manganese monoxide (MnO) (P6₃/m), vacant O site
functional: ML-HSE
remark: further charges may be stable
E(+/0) - E_VBM: 0.97 eV

VNb₅O₁₅ (P-1), Nb self-interstitial
functional: ML-r2SCAN with HSE06 band edges
remark: further charges may be stable
E(+/0) - E_VBM: 3.17 eV

Ga₃Zn₁₂GdB₁₀O₃₃ (P-1), Zn on the B site
functional: ML-r2SCAN with HSE06 band edges
remark: further charges may be stable
E(+/0) - E_VBM: 0.61 eV

ordered In₀.₇₅Al₀.₂₅Sb (P-43m), Ce-on-In substitution
functional: ML-HSE
remark: further charges may be stable
E(+/0) - E_VBM: 0.01 eV

TiHfCa₂O₆ (P4mm), Ti on the Hf site
functional: ML-r2SCAN with HSE06 band edges
remark: further charges may be stable
E(+/0) - E_VBM: 0.69 eV

Mo3Te2Se4 (P-6m2), Mo vacancy
functional: ML-HSE
remark: further charges may be stable
E(+/0) - E_VBM: 0.42 eV

GaAg₂BSe₄ (C2), Fe-on-Ga substitution
functional: ML-r2SCAN+rVV10 with HSE06 band edges
remark: further charges may be stable
E(+/0) - E_VBM: 0.03 eV

CdAl2O4 (Fd-3m), interstitial Al
functional: ML-HSE
remark: further charges may be stable
E(+/0) - E_VBM: 4.65 eV

Ga₂InAs₃ (Cc), vacant As site
functional: ML-r2SCAN+rVV10 with HSE06 band edges
remark: further charges may be stable
E(+/0) - E_VBM: 0.64 eV

ScAgBaSe₃ (P2₁/m), Zr-on-Sc substitution
functional: ML-HSE
remark: further charges may be stable
E(+/0) - E_VBM: 1.29 eV

germanium oxide (GeO₂) (P3₁21), Sb-on-Ge substitution
functional: ML-r²SCAN
remark: further charges may be stable
E(+/0) - E_VBM: 3.86 eV

Cs₂TeMo₇W₇Se₂₈ (Cc), H at an interstitial site
functional: ML-HSE
remark: further charges may be stable
E(+/0) - E_VBM: 1.05 eV

BInO₂ (R-3m), B self-interstitial
functional: ML-HSE
remark: further charges may be stable
E(+/0) - E_VBM: 1.20 eV

tin ditelluride (SnTe₂) (P-3m1), vacant Te site
functional: ML-DD-RSH-CAM
remark: further charges may be stable
E(+/0) - E_VBM: 0.49 eV

tungsten telluride (WTe₂) (R-3m), vacant Te site
functional: ML-DD-RSH-CAM
remark: further charges may be stable
E(+/0) - E_VBM: 0.36 eV

Bi₂BaB₄O₁₀ (P2₁/c), Zr-on-Bi substitution
functional: ML-HSE
remark: further charges may be stable
E(+/0) - E_VBM: 3.62 eV

strontium gallate (SrGa₂O₄) (P2₁/c), N-on-O substitution
functional: ML-r2SCAN with HSE06 band edges
remark: further charges may be stable
E(+/0) - E_VBM: 2.08 eV

orthorhombic lanthanum rhodium oxide, Cl-on-O substitution
functional: ML-DD-RSH-CAM
remark: further charges may be stable
E(+/0) - E_VBM: 1.87 eV

sodium tantalum oxide (NaTaO₃) (R3c), Cl-on-O substitution
functional: ML-r2SCAN with HSE06 band edges
remark: further charges may be stable
E(+/0) - E_VBM: 4.56 eV

GeSe₂O₆ (P2₁/c), O self-interstitial
functional: ML-HSE
remark: further charges may be stable
E(+/0) - E_VBM: 0.86 eV

α-germanium(IV) nitride, C-on-N substitution
functional: ML-r2SCAN with HSE06 band edges
remark: further charges may be stable
E(+/0) - E_VBM: 1.39 eV

B4As3P (I-42m), Se on P's site
functional: ML-DD-RSH-CAM
remark: further charges may be stable
E(+/0) - E_VBM: 1.70 eV

SnZn₂SiAs₄ (I-4), vacant Sn site
functional: ML-r2SCAN+rVV10 with HSE06 band edges
remark: further charges may be stable
E(+/0) - E_VBM: 0.45 eV

Sb2S6O21 (P-1), Cl on O's site
functional: ML-HSE
remark: further charges may be stable
E(+/0) - E_VBM: 2.96 eV